Estimates, from a fitted model

Columns: ML-estimated band gap [eV]; ML-estimated melting point [K]
HgNa₃CsCl₆ = 4.09 690
NaScTe2O6 = 4.21 1200
NaInLi2Cl6 = 4.84 750
InBa₂SbO₆ = 3.08 2100
Li4(ZrTe5)3 = 0.57 1100
IrNiLa₂O₆ = 0.40 1900
BaAg₀.₉₆Li₀.₀₄Sb = 0.75 1300
Pb₂TlBr₅ = 3.26 650